# Predictions of a model fitted to DFT for known or invented materials

Q: What does ML-DFT-r2SCAN give for Tb<sub>6</sub>Sc<sub>16</sub>Fe<sub>42</sub>Ni<sub>6</sub>BiAs<sub>2</sub> in Pmm2, no. 25?
A: The formation energy is -0.22 eV atom⁻¹.

Q: What does ML-DFT-r2SCAN give for RbAcSeS in R3m, no. 160?
A: The direction-averaged coefficient of linear thermal expansion (CLTE) at 300 K is 15.5 ppm/°C.

Task: estimate the ML-r2SCAN with hybrid band edges result for a-Ta<sub>0.5</sub>Mg<sub>0.5</sub>O<sub>0.39</sub>N<sub>0.91</sub> on a GaN substrate (remark: a learned potential made the glass; this method failed a lab check).
Answer: conduction-band edge of Ta<sub>0.5</sub>Mg<sub>0.5</sub>O<sub>0.39</sub>N<sub>0.91</sub> above that of GaN 0.47 eV

Task: estimate the ML-r2SCAN+rVV10 result for CuZn(110) on GaN(11−20) (wurtzite structure) (remark: this method failed a lab check).
Answer: interface separation energy 1.62 J m-2

Q: What does ML-DFT-r2SCAN give for Cs8Rb4Cd3C12O12 in C2/c?
A: The shear modulus is 6.6 GPa.

Task: estimate the ML-r2SCAN+rVV10 result for BiAlS<sub>2</sub> in P3m1, no. 156.
Answer: unscreened plasma frequency 5.04 eV

Task: estimate the ML-r2SCAN+rVV10 result for amorphous Ti17Ta38Se37S8 (remark: a learned potential made the glass).
Answer: ρ 9.15 g/cc

Task: estimate the ML-DFT-r2SCAN result for a (110)-oriented Sc<sub>2</sub>Ge<sub>5</sub> surface in Pmmn, no. 59.
Answer: surface energy γ 0.98 J m-2

Task: estimate the ML-r2SCAN+rVV10 result for Os(10-10)/1L-Sb<sub>2</sub>Te<sub>3</sub>.
Answer: unrelaxed work of adhesion 3.36 J m-2

Task: estimate the ML-r2SCAN+rVV10 result for amorphous Cr67Zr28Zn5 oxide (remark: a learned potential made the glass).
Answer: E<sub>form</sub> -2.51 eV atom⁻¹

Q: What does ML-DFT-r2SCAN give for RuLu on amorphous Al2O3 (remark: a learned potential made the glass)?
A: The unrelaxed W<sub>sep</sub> is 2.97 J m-2.

Q: What does ML-DFT-r2SCAN give for Ta<sub>4</sub>InGaW<sub>4</sub>N<sub>12</sub> in P-4m2, no. 115?
A: The bulk modulus K is 259 GPa.

Task: estimate the ML-r2SCAN+rVV10 with HSE06 band edges result for Pm-3m TbZn(100) on P-4m2 GaInAs2(001) [zincblende (100)] (remark: this method failed a lab check; 4f levels left out).
Answer: n-SBH -0.05 eV

Q: What does ML-DFT-r2SCAN give for Ti<sub>5</sub>Ge<sub>3</sub> deposited on 6H-SiC(000-1)?
A: The interface energy is 1.95 J m-2.

Task: estimate the ML-DFT-r2SCAN result for SrZrSb<sub>2</sub> in Fd-3m, no. 227.
Answer: bulk modulus K 57 GPa

Q: What does ML-DFT-r2SCAN give for YSi deposited on diamond(100)?
A: The interface energy is 3.69 J m-2.